# Output of a DFT surrogate for real and hypothetical materials

We ran ML-DFT-r2SCAN on Nd(OH)2Cl (space group P21/m) and found that its optical permittivity ε_opt is 3.3.
We ran ML-DFT-r2SCAN on melt-quenched amorphous Si0.53Ta0.47O1.52N0.48 (remark: a learned potential made the glass) and found that its ΔE_form is -2.4 eV atom⁻¹.
We ran ML-DFT-r2SCAN on the Al3Se5Tl (001) surface (space group C2/m, #12) (from the bulk band edges) and found that its IP is 5.8 eV.
We ran ML-DFT-r2SCAN on Na3Y3ZrS8 (space group R-3m) and found that its r2SCAN electronic dielectric constant is 5.0.
We ran ML-r²SCAN+rVV10 with HSE06 band edges on Re(0001) on C(110) (diamond structure) and found that its n-type Schottky barrier height is 4.2 eV.
When ordered AgIn0.5Al0.5O2 (space group P-3m1, #164) is calculated with ML-DFT-HSE06, the optical permittivity ε_opt is 4.7.
We ran ML-r²SCAN+rVV10 with HSE06 band edges on 1T'-MoTe2 (001)/cubic CaO (100) (remark: this method failed a lab check) and found that its n-type Schottky barrier height is 4.3 eV.
When LaPt5/InP (110) is calculated with ML-DFT-r2SCAN, the interfacial energy is 0.2 J m⁻².
When Mg at the In position in AgCdInSe3 (space group Cm, #8) (at the defect's most favorable μ limit) is calculated with ML-r²SCAN+rVV10 with HSE06 band edges (remark: further charges may be stable), the defect formation enthalpy with the Fermi energy at midgap is 0.4 eV.
We ran ML-r²SCAN+rVV10 on tetragonal Ba2SnO4 (001) covered by TaN (11-20) [P-62m] (remark: this method failed a lab check) and found that its work of separation is 0.6 J m⁻².
We ran ML-r²SCAN on a learned potential's paths on N vacancy diffusion in N3Y4 (space group R-3m, #166) (path: the easiest) and found that its migration energy barrier is 2.8 eV.
We ran ML-DFT-r2SCAN on Ta3Sn/SiGe (100) and found that its interfacial energy is 0.7 J m⁻².